Estimates for ideal, clean interfaces

YPd<sub>3</sub>(100) covered by SrTl(111) by ML-r2SCAN+rVV10 -> W<sub>sep</sub> 2.6 J m⁻²
CsO(011) covered by cubic CuI(110) by ML-r2SCAN+rVV10 -> W<sub>sep</sub> 0.3 J m⁻²
F-43m ScPtSb(100) on P-4m2 HgCdTe2(001) [zincblende (100)] by ML-r2SCAN+rVV10 -> W<sub>sep</sub> 1.1 J m⁻²
Ag(111) covered by ZrB<sub>12</sub>(100) by ML-r2SCAN+rVV10 -> W<sub>sep</sub> 1.9 J m⁻²
WN(0001) covered by TaNi<sub>2</sub>(001) by ML-r2SCAN+rVV10 -> W<sub>sep</sub> 5.7 J m⁻²
NbAs(101) covered by SrSn(111) by ML-r2SCAN+rVV10 -> W<sub>sep</sub> 2 J m⁻²
RbLuS<sub>2</sub>(10-14) covered by ZrSiSe(001) by ML-r2SCAN+rVV10 (remark: this method failed a lab check: work of separation) -> W<sub>sep</sub> 0.4 J m⁻²
LiO(10-10) covered by Ni<sub>3</sub>N(0001) by ML-r2SCAN+rVV10 (remark: this method failed a lab check: work of separation) -> W<sub>sep</sub> 0.6 J m⁻²